Estimated by a model fitted to DFT

{"formula": "polar orthorhombic HfO2", "case": "Ag occupying one Hf site paired with interstitial O at nearest-neighbour distance", "xc": "estimated HSE06", "binding energy for Ag_Hf(-3) + O_i(-2) → Ag_Hf–O_i(-5) [eV]": -0.21}
{"formula": "β-Si3N4", "case": "missing N atom next to a Mn_i interstitial", "xc": "ML-estimated HSE06", "binding energy (positive if they attract) (v_N(+1) + Mn_i(+1) → v_N–Mn_i(+2)) [eV]": 1.28}
{"formula": "monoclinic ZrO2", "case": "Ni-on-Zr substitution directly beside Na at a site normally held by Zr", "xc": "ML-estimated HSE06", "pair binding energy at total charge -5 [eV]": -0.73}
{"formula": "InGaZnO4", "sg": "P2/m", "case": "Li-on-Zn substitution with a single Si atom replacing In as its nearest neighbour, an ordered alloy", "xc": "surrogate HSE06", "binding energy of the +1 complex [eV]": 0.33}